Surrogate-model predictions for real and hypothetical materials (not first-principles results).

GeSe<sub>4</sub>Tl<sub>2</sub>Zn (R3m) by ML-r2SCAN → bulk modulus B 25.5 GPa
Gd<sub>2</sub>O<sub>5</sub>Ti (Pnma) by ML-r2SCAN+U → bulk modulus B 146 GPa
CaH<sub>10</sub>O<sub>8</sub>S<sub>2</sub>Zr<sub>10</sub> (P2) by ML-r2SCAN+rVV10 → bulk modulus B 141 GPa
CuIr<sub>2</sub>La<sub>2</sub>Si<sub>3</sub> (Amm2) by ML-r2SCAN → bulk modulus B 133 GPa